crystal  symmetry  case  theory  remark  result
AlSb/In0.25Al0.75As0.3125Sb0.6875 on In0.875Al0.125As(110)  -  -  ML-HSE06+SOC  this method failed a lab check  valence band offset ΔEv (positive if lower in the second layer) 0.08 eV
tetragonal Sr₃ScIn₄ intermetallic  P4/mmm  (112) surface  ML-r²SCAN  -  work function Φ 3.14 eV
ζ-Fe2N-structured ditungsten carbide (111) with a lanthanum(111) overlayer  -  -  ML-r2SCAN+rVV10  this method failed a lab check  interfacial work of separation 3.23 J m⁻²
NiO  P63mc  (0001) surface  ML-r²SCAN  -  E_surf 1.42 J m⁻²
tetragonal Bi₂GeMoO₈  I4̄  -  ML-r²SCAN  -  hole effective mass 1.38 m_e
BaSrTi3HgPd10  P-62m  -  ML-HSE06  -  estimated energy gap 0.00 eV
tetragonal Zn₂Sn₂MoW intermetallic  P4̄2m  -  ML-r²SCAN  -  bulk modulus 132 GPa
Cu2ZnGeSe2S2  Pmn21  -  ML-HSE06  -  high-frequency dielectric constant 7.21
rhombohedral Ba₅YHf₁₅GeN₁₀  R3m  -  ML-r²SCAN  -  bulk modulus 99 GPa
trigonal In₂Si₆Se₃S₆O₅  P3̄1m  (213̄0) surface, from the bulk band edges  ML-r²SCAN  -  valence band maximum below the vacuum level 6.38 eV
a-C:H (75 at.% C and 25 at.% H, density 2.306 g/cm³)  -  -  ML-r2SCAN+rVV10  a learned potential made the glass  elastic modulus 294 GPa
amorphous Te67Al33 oxide  -  -  ML-r2SCAN+rVV10  a learned potential made the glass  volumetric mass density 4.87 g cm⁻³
crystalline Nb₃YN₄/zirconia, with 2 O/nm² at the interface  -  -  ML-r²SCAN  a learned potential made the glass; this method failed a lab check  Φm,eff 3.97 eV
cubic rubidium hexafluorocobaltate(III)  Fm3̄m  (110) surface  an ML model of the study of adsorption in HSE06+D4 (starting from r2SCAN+rVV10's structures)  -  E_ads of CO (HSE06+D4) -0.54 eV
ZnSSe (75% Se)/zinc selenide heterojunction, coherently strained to (001)-oriented GaAs  -  -  ML-HSE06+SOC  this method failed a lab check  valence band offset ΔEv (positive if lower in the second layer) -0.08 eV
thorium silicate (100)/rhombohedral indium monoselenide (0001)  -  -  ML-r2SCAN+rVV10 with HSE06 band edges  -  valence band offset ΔEv (positive if lower in the substrate) -2.52 eV
trigonal gadolinium tungsten oxide (Gd₂WO₆)  P321  -  ML-r²SCAN  without LO-TO splitting  top zone-centre optical mode 840 cm-1
Pa3Mo2PdO14  Pm  -  ML-r²SCAN  -  CBM effective mass 5.6 m_e
CaSn₀.₇₅Ge₀.₂₅O₃/lanthanum scandate heterojunction, coherently strained to (001)-oriented CaHfO₃  -  -  an ML model of a dielectric-dependent hybrid+SOC  this method failed a lab check  conduction band offset ΔEc (positive if lower in the first layer) 2.44 eV
monoclinic magnesium tantalum sulfide (MgTa₂S₆)  C2/m  substitutional iron on the tantalum site  an ML model of the study of a defect (r2SCAN, against HSE06's band edges)  further charges may be stable  defect formation enthalpy at mid-gap EF under the growth conditions most favourable to the defect 1.51 eV
Ag2CdGeS4  Pmn21  Sb on Ge's site  ML-r2SCAN with HSE06 band edges  further charges may be stable  charge-state transition level (0/−) referenced to the VBM 1.40 eV
a-Hf₂₇.₆B₆.₉O₆₅.₅  -  -  ML-r2SCAN with HSE06's shift  a learned potential made the glass; this method failed a lab check  estimated Eg (Tauc) 5.58 eV
CuZn(110) contact to monolayer platinum ditelluride  -  -  ML-r2SCAN+rVV10  -  energy per unit area to separate the interface into unrelaxed slabs 0.96 J m⁻²
Ag2ZnSeS  C2/m  -  ML-r²SCAN  -  high-frequency dielectric constant 8.00
triclinic BaCr(NdO₃)₂  P1̄  -  ML-r2SCAN+U  -  bulk modulus 134 GPa
ErZn12 on SiGe(110)  -  -  ML-r2SCAN with HSE06 band edges  this method failed a lab check; 4f levels left out  n-type Schottky barrier height 0.66 eV
a-Ti₁₆.₆Zr₁₄.₂Ba₃.₈O₆₅.₄  -  -  ML-r²SCAN  a learned potential made the glass  εs 23.7
monoclinic C₅H₃N₃OS  C2/c  (201̄) surface  an ML model of the study of adsorption in HSE06 (starting from r2SCAN's structures)  -  E_ads of OH (HSE06) 1.52 eV
orthorhombic strontium antimonide (Sr₅Sb₄)  Cmce  substitutional tin on the antimony site, in the growth that favours it most  ML-r2SCAN+rVV10 with HSE06 band edges  further charges may be stable  defect formation energy at mid-gap 0.13 eV
tetragonal hafnium cobalt aluminum silicide (Hf₂Co₄AlSi₃)  P4̄m2  -  ML-r²SCAN  -  estimated energy gap 0.00 eV
SiGe (6.25% Ge)/SiGe (50% Ge) heterojunction, coherently strained to (001)-oriented Si₀.₇₅Ge₀.₂₅  -  -  ML-HSE06+SOC  this method failed a lab check  valence band offset ΔEv (positive if lower in the second layer) -0.36 eV
tetragonal YNi₂GeSi  I4mm  -  ML-r²SCAN  -  elastic shear modulus 67 GPa